Rough figures, taken from calculations and perturbed at random

{"formula": "rhombohedral perovskite LaAlO3", "case": "O vacancy and an empty La lattice site side by side", "xc": "approximate HSE06", "binding energy with pair and constituents neutral [eV]": 7.04}
{"formula": "hafnon, HfSiO4", "case": "nearest-neighbour pair of Si occupying one Hf site and Al at a site normally held by Si", "xc": "approximate HSE06", "remark": "Al_Si–Si_Hf can rearrange into a lower defect; the host may rearrange around Al_Si–Si_Hf(+2); the host may rearrange around Si_Hf(+2)", "binding energy (positive if they attract) (Al_Si(0) + Si_Hf(+2) → Al_Si–Si_Hf(+2)) [eV]": 1}
{"formula": "diamond", "case": "As_C substitution paired with nitrogen on the carbon site", "xc": "approximate HSE06", "binding energy, neutral complex from neutral partners [eV]": 2.56}
{"formula": "Si-I", "case": "bismuth in place of one silicon atom paired with gallium at a silicon site", "xc": "approximate HSE06", "equilibrium binding energy at mid-gap [eV]": 0.61}
{"formula": "InGaZnO4", "sg": "P2/m", "case": "complex of the Zn_Ga substitutional defect and Si at a site normally held by Ga at nearest-neighbour separation, an ordered alloy", "xc": "approximate HSE06", "stabilization energy of the pair in Si_Ga(+1) + Zn_Ga(-1) → Si_Ga–Zn_Ga(0) [eV]": 0.62}
{"formula": "zircon, ZrSiO4", "case": "N at a site normally held by O as a nearest neighbour of a single O vacancy", "xc": "approximate HSE06", "neutral binding energy [eV]": 0.96}
{"formula": "cubic In2O3", "case": "vacancy of O next to interstitial H", "xc": "approximate HSE06", "remark": "the atom fills the vacancy", "binding energy with pair and constituents neutral [eV]": 0.93}
{"formula": "4H-SiC", "sg": "P63mc", "case": "P occupying one Si site in the first coordination shell of Al at a site normally held by Si", "xc": "approximate HSE06", "E_B (neutral) [eV]": 3.53}